All results below come from a machine-learned surrogate that estimates what the named method would give; none is a calculation or measurement. Some random noise has been added.

In the case of CuPd(110) on RuO₂(100) with C at 0.81 monolayer coverage trapped beneath the film (remark: not checked against measurements), the relaxed work of separation (cost per unit area of detaching the film, with the impurity on the more favourable face) from ML-r2SCAN is 0.9 J/m².
In this work, the impurity-modified work of separation for the Au(001)/PtCoO₂(011̄2) interface with F at 0.90 monolayer coverage (remark: not checked against measurements) at the ML-r2SCAN level is 1.3 J/m².
For GaN(101̄0) covered first with 7.0 atoms/nm² of S and then with Sn(100) (remark: not checked against measurements), we find the ML-r2SCAN impurity-modified work of separation to be 0.6 J/m².
System: a layer of Mg(0001) on a substrate of LaB₆(111) with Zr at an areal density of 11.8 nm^-2 sandwiched between them (remark: this method has passed no lab check, and failed one on pairs that react); functional: ML-r²SCAN+rVV10; separation energy per unit area (after relaxation, impurity kept on the side that minimizes the energy): 2.17 J/m².
ML-r2SCAN | VN(001) covered first with Mg at 1/2 monolayer coverage and then with In(101) (remark: not checked against measurements) | relaxed separation work (lower of the values for leaving the impurity on the film or on the substrate) | 0.8 J/m²
We consider Au(001) on Si-terminated CoSi(111) with O at an areal density of 10.6 nm^-2 where the two meet (remark: this method has passed no lab check, and failed one on pairs that react), for which the ML-r²SCAN+rVV10 relaxed work of separation is 0.81 J/m².
For the film-substrate work of separation (including relaxation, with the impurity remaining on the surface where it is more stable) for the Re(0001)-on-NbN(001) interface carrying 1/4 ML of H (remark: this method has passed no lab check, and failed one on pairs that react), the ML-r²SCAN+rVV10 value is 2.7 J/m².
The ML-r2SCAN value of the relaxed work of separation (cost per unit area of detaching the film, with the impurity on the more favourable face) for the Cu(001)/V₂C(111) interface after the addition of O impurities at 6.7e14 cm⁻² (remark: not checked against measurements) is 1.13 J/m².
Here the relaxed work of separation (impurity left on the energetically preferred surface) for TiN(001) bonded to Ti-terminated Ti₃AlC₂(0001) with 8.2 O atoms per square nanometre in between (remark: not checked against measurements) is given by ML-r2SCAN as 0.83 J/m².
Property: relaxed separation work (lower of the values for leaving the impurity on the film or on the substrate); system: the Cu(001)/corundum-structured Al₂O₃(112̄0) boundary decorated with 2.8 atoms of Cr per square nanometre (remark: this method failed a lab check: a work of adhesion's change between two substrates); ML-r²SCAN+rVV10 value: about 1.1 J/m².
Density functional theory with ML-r2SCAN puts the work of separation (relaxed, with the impurity staying on whichever surface gives the lower energy) for LaOBr(001) covered first with an amount of Mg equivalent to 1.56 ML and then with Sb(0001) (remark: not checked against measurements) at 0.2 J/m².
The ML-r2SCAN value of the relaxed work of adhesion for an interface holding C at a coverage of 0.75 ML between Nb(110) and SrO-terminated SrTiO₃(001) (remark: not checked against measurements) is 1.1 J/m².
For In(101) on N-terminated tungsten carbide-structured TaN(0001) with 3.0e14 C atoms per square centimetre where the two meet (remark: not checked against measurements), the ML-r2SCAN relaxed work of separation (impurity left on the energetically preferred surface) is 1.70 J/m².
The ML-r2SCAN data give the work of adhesion (energy per area to part the interface into relaxed surfaces, leaving the impurity where the energy is lower) for the NiAl(110)/B-terminated YB₂(0001) junction incorporating N at a dose of 1.2e15 cm^-2 (remark: not checked against measurements) as 1.1 J/m².
